{"formula": "Ir6 Mg1 Rh5", "sg": "Immm", "xc": "ML-DFT-r2SCAN", "resistivity–mean free path product (ρλ) [×10⁻¹⁶ Ω m²]": 8.8}
{"formula": "O7 Si2 Sm2", "sg": "P2_1/c", "case": "(001) facet, from the bulk band edges", "xc": "ML-DFT-r2SCAN", "remark": "4f levels left out", "EA [eV]": 1.73}
{"formula": "SnC2SO4F8", "sg": "C2/c", "xc": "ML-DFT-HSE06", "electronic polarizability [Å³ per formula unit]": 14.9}
{"formula": "C3H5CdCl3N2", "sg": "C2/c", "xc": "ML-r2SCAN+rVV10 shifted to the HSE06 gap", "estimated onset energy in excess of the band gap E_g [eV]": 0.172}